Surrogate-model predictions for possibly hypothetical materials (not calculations).

When Fm-3m CaF2(111) on I4/mmm KAgO(110) is calculated with ML-r2SCAN+rVV10 with HSE06 band edges, the band offset VBM(CaF2) − VBM(KAgO) is -4.44 eV.
We ran ML-r2SCAN+rVV10 with HSE06 band edges on P2_1/m ZrS3(001) covered by Pa-3 RuSe2(100) and found that its band offset VBM(RuSe2) − VBM(ZrS3) is 0.69 eV.
When P4/nmm SrHBr(001) covered by Fm-3m SrS(100) is calculated with ML-r2SCAN+rVV10 with HSE06 band edges, the band offset VBM(SrS) − VBM(SrHBr) is 1.47 eV.
When Pn-3m Cu2O(110) covered by R-3m Sr2NBr(10-14) is calculated with ML-r2SCAN+rVV10 with HSE06 band edges, the band offset VBM(Sr2NBr) − VBM(Cu2O) is 0.06 eV.
We ran ML-r2SCAN+rVV10 with HSE06 band edges on F-43m GaAs(111)A covered by Cmc2_1 Rb2Se3(110), lattice match 3 and found that its band offset VBM(Rb2Se3) − VBM(GaAs) is -0.71 eV.
We ran ML-r2SCAN+rVV10 with HSE06 band edges on Cmce Bi2TeO6(110) covered by P2_1/c HfO2(10-1) and found that its band offset VBM(HfO2) − VBM(Bi2TeO6) is 0.05 eV.
We ran ML-r2SCAN+rVV10 with HSE06 band edges on Fm-3m PbSe(100) covered by Fm-3m KBr(100), lattice match 2 and found that its band offset VBM(KBr) − VBM(PbSe) is -2.62 eV.
When P6_3/mmc SrAgP(10-12) covered by F-43m GaAs(110) is calculated with ML-r2SCAN+rVV10 with HSE06 band edges, the band offset VBM(GaAs) − VBM(SrAgP) is -0.59 eV.
When C2/c SrAl4O7(001) covered by Cmcm Sr3Sn2O7(100) is calculated with ML-r2SCAN+rVV10 with HSE06 band edges, the band offset VBM(Sr3Sn2O7) − VBM(SrAl4O7) is -0.08 eV.
We ran ML-r2SCAN+rVV10 with HSE06 band edges on Pnma GaO2H(100) on Fm-3m CaF2(111) and found that its band offset VBM(GaO2H) − VBM(CaF2) is 1.61 eV.
When Ia-3 Gd2O3(110) covered by P-4m2 AlInAs2(112) [zincblende (110)] is calculated with ML-r2SCAN+rVV10 with HSE06 band edges (remark: 4f levels left out), the band offset VBM(AlInAs2) − VBM(Gd2O3) is 2.63 eV.
We ran ML-r2SCAN+rVV10 with HSE06 band edges on F-43m TiPtGe(100) on F-43m GaAs(111)B and found that its band offset VBM(TiPtGe) − VBM(GaAs) is 0.03 eV.
We ran ML-r2SCAN+rVV10 with HSE06 band edges on F-43m InAs(110) on P4/nmm WO3(001) and found that its band offset VBM(InAs) − VBM(WO3) is 2.00 eV.
We ran ML-r2SCAN+rVV10 with HSE06 band edges on F-43m InP(100) covered by P31c Ge3N4(10-10) and found that its band offset VBM(Ge3N4) − VBM(InP) is -1.06 eV.
When Aem2 Bi2TeO5(100) covered by I4/mmm SrO2(001) is calculated with ML-r2SCAN+rVV10 with HSE06 band edges, the band offset VBM(SrO2) − VBM(Bi2TeO5) is 0.09 eV.
When Pnma GeSe(100) covered by Fm-3m RbF(100) is calculated with ML-r2SCAN+rVV10 with HSE06 band edges, the band offset VBM(RbF) − VBM(GeSe) is -3.04 eV.